tetragonal MnGa(001)/cubic Fe4N(100) interface by ML-r2SCAN+rVV10 (remark: this method failed a lab check) -> work of separation 4.16 J/m²
CuAlGeSe4 [I-4, No. 82] by ML-HSE06, on the structure from r2SCANh -> electronic permittivity in HSE06 7.13
K3Mg2US6 [C2/m], (100) surface, from the bulk band edges by ML-r2SCAN -> ionization energy 3.92 eV
cubic CuI(110)/tetragonal CdZnTe2(100) [zincblende (110)] interface by ML-r2SCAN+rVV10 (remark: this method failed a lab check) -> work of separation 0.54 J/m²
AlAs0.875P0.125/GaAs0.5Sb0.5 on InP0.9375Sb0.0625(110) by ML-HSE06 with spin–orbit coupling (remark: this method failed a lab check) -> hole barrier from the first layer into the second -0.84 eV
SrCaMg4 [F-43m], (210) surface by ML-r2SCAN -> surface energy 0.71 J/m²
Ge4H12N2CuO6Se2 [P21/c] by ML-r2SCAN+rVV10 -> electron effective mass 14.0 electron masses
Tl2BiTe3 [Immm, No. 71], (105) face by ML-RPBE -> work function 4.54 eV
Lu2Al7N9 [R-3] by ML-r2SCAN, quasi-harmonic to first order -> mean linear thermal expansion at 300 K by r2SCAN 3.9 10⁻⁶/K
MgPtF6 [R-3, No. 148], fluorine vacancy (V_F) diffusion, ion charge: -1, path: the easiest by ML-HSE06 on a learned potential's paths -> migration barrier 0.95 eV
TiTa2Ge6 [C222, No. 21], (011) face by an ML model of the study of adsorption in HSE06+D4 (starting from r2SCAN's structures) -> adsorption energy of F by HSE06+D4 -1.37 eV
La4NSe2S [P2/m, No. 10] by ML-r2SCAN -> plasma frequency 2.85 eV